cubic PbTe(100) grown on hexagonal Si3N4(11-20) / ML-r2SCAN+rVV10 with HSE06 band edges / valence band lineup (PbTe measured from Si3N4) 1.8 eV
Fm-3m RbF(100) on C2/c Li3TaO4(001) / ML-r2SCAN+rVV10 with HSE06 band edges / valence band lineup (RbF measured from Li3TaO4) -1.8 eV
rhombohedral NaScO2(10-14) grown on rhombohedral MoS2(0001) / ML-r2SCAN+rVV10 with HSE06 band edges / valence band lineup (NaScO2 measured from MoS2) -0.5 eV
Pnma Sr2Si(100) on P41212 TeO2(100) / ML-r2SCAN+rVV10 with HSE06 band edges / valence band lineup (Sr2Si measured from TeO2) 2.5 eV